Learned estimates of DFT results for possibly hypothetical materials (not simulated directly)

Compound, Space group, System, Functional, Remark, Result
Pa-3 RuSe2(100) on Pmc21 AlInN2(100) [wurtzite (11-20)], -, -, ML-r2SCAN+rVV10 with HSE06 band edges, -, valence band discontinuity ΔE_v (positive if higher in RuSe2) 0.38 eV
amorphous 78ZrO2–17HfO2–5SiO2 (mol%), -, -, ML-r2SCAN with HSE06's shift, a learned potential made the glass; this method failed a lab check, predicted Tauc band gap 5.14 eV
NaTaS3, R-3, (2-1-13) face, ML-r2SCAN, -, E_vac − E_VBM 6.28 eV
Na3V3Mo2S2O20, P-1, -, ML-r2SCAN+U, -, high-frequency relative permittivity 3.88